MgZn$_3$Ge$_4$Se$_8$ (I$\bar{4}$2d) / ML-DFT (r2SCAN) / hole mass (in the ab plane) 0.60 m_e
Al$_2$In$_4$O$_9$ (P$\bar{3}$c1), at a temperature of 300 K / ML-DFT (r2SCAN) / lattice thermal diffusivity 3.55 mm²/s
SiO$_2$-GeO$_2$ glass (molar ratio 93:7) / ML-r²SCAN+rVV10 (remark: a learned potential made the glass) / mean bond length 1.626 Å
CH$_7$N$_9$ (P2$_1$/c) / ML-r²SCAN+rVV10 shifted to the HSE06 gap / refractive index at long wavelengths 1.65
Pb$_3$CdTa$_4$O$_{14}$ (C2), neutral oxygen monovacancy (VO) / ML-DFT (r2SCAN) / change of the net moment by a vacancy -0.001 μB
LaSc2Ir6 (P6/mmm) / ML-DFT (r2SCAN) / interband ε2 (3 eV) 16.9
Pm-3m TiRe(100) on Cmce Bi2TeO6(110) / ML-r²SCAN+rVV10 / shortest distance across 1.90 Å
CaCo$_2$V$_2$O$_8$ (R$\bar{3}$) / ML-r²SCAN+U / electron mass (along c) 14.3 m_e
Sr$_2$BiRh$_3$O$_8$ (R3m) / ML-DFT (r2SCAN) / size of hydrostatic d 2.95 pC/N
PrAg4In2Ta (R-3m) / ML-DFT (r2SCAN) / resistivity times mean free path along worst axis 24.4 ×10⁻¹⁶ Ω m²
Sn$_8$Ge$_7$BRu$_{16}$ (P4/mmm) / ML-DFT (r2SCAN) / elastic constant (C44) 56.4 GPa
AgZn$_2$AlS$_4$ (I$\bar{4}$), at a temperature of 300 K / ML-DFT (r2SCAN) / median speed (heat carriers) 2.34 km/s
CuNi$_2$MoO$_6$ (R3) / ML-r²SCAN+U and HSE06 / largest longitudinal e 2.27 C/m²
Si$_{0.66}$Zr$_{0.34}$O$_{0.98}$N$_{0.68}$ glass / ML-r²SCAN with HSE06's shift (remark: a learned potential made the glass; this method failed a lab check) / refractive index at 633 nm 2.001
SrLaGe2 (Pmc21) / ML-DFT (r2SCAN) / wavelength (dip in reflectance) 590 nm
K$_2$HfI$_6$ (P$\bar{3}$1c) / ML-hybrid DFT (HSE06) / reflectance below the gap 0.102